YLaP2 (R-3m)
functional: ML-DFT (r2SCAN)
avg. Im ε_inter for λ from 800 to 2500 nm: 9.2

tetragonal Ba2MgAu3Rh4 (P-4m2)
functional: ML-DFT (r2SCAN)
avg. Im ε_inter for λ from 800 to 2500 nm: 34.9

hexagonal MgAl3 (P6_3/mmc)
functional: ML-DFT (r2SCAN)
avg. Im ε_inter for λ from 800 to 2500 nm: 90.1

orthorhombic Mn5Ge5Te2 (Cmmm)
functional: ML-DFT (r2SCAN)
avg. Im ε_inter for λ from 800 to 2500 nm: 33.2

tetragonal ZrAu6Al (P4/mmm)
functional: ML-DFT (r2SCAN)
avg. Im ε_inter for λ from 800 to 2500 nm: 42.6

cubic Mn2PtAg (Fm-3m)
functional: ML-DFT (r2SCAN)
avg. Im ε_inter for λ from 800 to 2500 nm: 30.5

orthorhombic TiVMo3 (Cmcm)
functional: ML-DFT (r2SCAN)
avg. Im ε_inter for λ from 800 to 2500 nm: 54.8

SnGe11Ru3Au4 (Cmme)
functional: ML-DFT (r2SCAN)
avg. Im ε_inter for λ from 800 to 2500 nm: 32.0

rhombohedral Ta4AsPb14C7 (R-3m)
functional: ML-DFT (r2SCAN)
avg. Im ε_inter for λ from 800 to 2500 nm: 31.8

HfYbPdAu (Pmmm)
functional: ML-DFT (r2SCAN)
avg. Im ε_inter for λ from 800 to 2500 nm: 37.0

In4Ga3Sn5IrPd12 (P4/mmm)
functional: ML-DFT (r2SCAN)
avg. Im ε_inter for λ from 800 to 2500 nm: 40.0

tetragonal NaPd2H2 (I4/mmm)
functional: ML-DFT (r2SCAN)
avg. Im ε_inter for λ from 800 to 2500 nm: 7.4

Ba2La4Ni3AgSn2 (P-3m1)
functional: ML-DFT (r2SCAN)
avg. Im ε_inter for λ from 800 to 2500 nm: 28.5

monoclinic La3YTi7N9 (Cm)
functional: ML-DFT (r2SCAN)
avg. Im ε_inter for λ from 800 to 2500 nm: 33.5

tetragonal LaAlAuSi2 (I-4m2)
functional: ML-DFT (r2SCAN)
avg. Im ε_inter for λ from 800 to 2500 nm: 29.4

tetragonal Ir9AlGe2 (P4/mmm)
functional: ML-DFT (r2SCAN)
avg. Im ε_inter for λ from 800 to 2500 nm: 31.1

CrRh3C4O16 (I41md)
functional: ML-DFT (r2SCAN)
avg. Im ε_inter for λ from 800 to 2500 nm: 5.3

tetragonal Cu2NbPt5B2 (P4/mbm)
functional: ML-DFT (r2SCAN)
avg. Im ε_inter for λ from 800 to 2500 nm: 37.3

hexagonal In4Si4OsRu3 (P-62m)
functional: ML-DFT (r2SCAN)
avg. Im ε_inter for λ from 800 to 2500 nm: 24.4

rhombohedral Rh2TaIn (R3)
functional: ML-DFT (r2SCAN)
avg. Im ε_inter for λ from 800 to 2500 nm: 32.6

triclinic Zr6Ga3Pd20Au3 (P-1)
functional: ML-DFT (r2SCAN)
avg. Im ε_inter for λ from 800 to 2500 nm: 36.3

HfCo4Ga (F-43m)
functional: ML-DFT (r2SCAN)
avg. Im ε_inter for λ from 800 to 2500 nm: 46.9

monoclinic YPd2Si9 (C2/m)
functional: ML-DFT (r2SCAN)
avg. Im ε_inter for λ from 800 to 2500 nm: 30.2

cubic K4Ir2RuBr13Cl2 (Fm-3m)
functional: ML-r2SCAN+rVV10
avg. Im ε_inter for λ from 800 to 2500 nm: 0.5

tetragonal Hf5Ta4Pd (P4/mmm)
functional: ML-DFT (r2SCAN)
avg. Im ε_inter for λ from 800 to 2500 nm: 44.7

Sc3La2S (P-3m1)
functional: ML-DFT (r2SCAN)
avg. Im ε_inter for λ from 800 to 2500 nm: 39.1

orthorhombic W3Co (Imma)
functional: ML-DFT (r2SCAN)
avg. Im ε_inter for λ from 800 to 2500 nm: 50.4

tetragonal YRhSc2B (P4/mmm)
functional: ML-DFT (r2SCAN)
avg. Im ε_inter for λ from 800 to 2500 nm: 24.7

monoclinic HfNbSe4 (P2/m)
functional: ML-r2SCAN+rVV10
avg. Im ε_inter for λ from 800 to 2500 nm: 7.5

orthorhombic Ti3Ag4Sb4 (Immm)
functional: ML-DFT (r2SCAN)
avg. Im ε_inter for λ from 800 to 2500 nm: 26.5

monoclinic Ca2AuSn2 (C2/m)
functional: ML-DFT (r2SCAN)
avg. Im ε_inter for λ from 800 to 2500 nm: 14.2

orthorhombic La3Cu2Mg (Imm2)
functional: ML-DFT (r2SCAN)
avg. Im ε_inter for λ from 800 to 2500 nm: 43.4